# Properties predicted by machine learning for real and hypothetical materials

| compound | space group | case | theory | remark | result |
|---|---|---|---|---|---|
| Ba2DyReO6 | Fm-3m | - | ML-r2SCAN | 4f levels left out | estimated bandgap 0.00 eV |
| Pd(NH3)Cl(1 1 0) slab | I213 | - | ML-r2SCAN+rVV10 | - | ionization potential (IP) 5.67 eV |
| ordered ZnI2.5Br0.5(2 0 -1) slab | P21/m | - | ML-r2SCAN | - | surface energy γ 0.09 J/m2 |
| ordered Mg0.75Cd0.25Te | P-43m | - | ML-r2SCAN and r2SCAN+rVV10 | - | electronic dielectric constant 5.51 |
| YCuB3Pd2W4 | I-4 | interstitial palladium diffusion, path: the easiest | ML-r2SCAN on a learned potential's paths | - | migration barrier 0.53 eV |
| amorphous Zr54Al28Fe18 oxynitride with 58% N | - | - | ML-r2SCAN+rVV10 | a learned potential made the glass | ρ 5.00 g/cm³ |
| R-3m Ca2Pt3O8(0001) on R-3m RbHoO2(0001) | - | - | ML-r2SCAN+rVV10 with HSE06 band edges | 4f levels left out | hole barrier from Ca2Pt3O8 into RbHoO2 0.13 eV |
| Hf12ZrNbAl10 | Cmmm | - | ML-r2SCAN | - | estimated bandgap 0.00 eV |